# Surrogate-model predictions for possibly hypothetical materials

With ML-r2SCAN+rVV10, we obtain for CsTeSe3 in P2_1/c (temperature: 300) a mean lattice thermal conductivity with one isotope of each element at 300 K by the Boltzmann equation in r2SCAN of 0.47 W/(m K).
Calculations on a-Bi0.52Al0.48O1.5 with ML-r2SCAN+rVV10 (remark: a learned potential made the glass) yield a formation energy of -2.22 eV/atom.
Calculations on BaAl2Ge in P4mm with ML-DFT (r2SCAN) yield a predicted band gap of 0.00 eV.
With ML-r2SCAN+rVV10 with HSE06 band edges, we obtain for a SrTl(110) contact to SrO(100), lattice match 2 (remark: this method failed a lab check) an electron barrier of 1.38 eV.
Calculations on a neutral V_Ni center in Ni (nickel) in Fm-3m (Ni-rich limit) with ML-DFT (r2SCAN) yield a formation energy of 1.62 eV.
With ML-r2SCAN+rVV10 on a learned potential's paths, we obtain for Te diffusing interstitially in Sc2YTe in Cmcm (path: the easiest) a migration barrier of 1.26 eV.
Calculations on a Pb(111)/PrB6(111) stack with ML-r2SCAN+rVV10 (remark: this method failed a lab check) yield a work of separation of 0.86 J/m².
With ML-DFT (r2SCAN), we obtain for HgSr4As2S2 in I4/mmm a predicted band gap of 0.53 eV.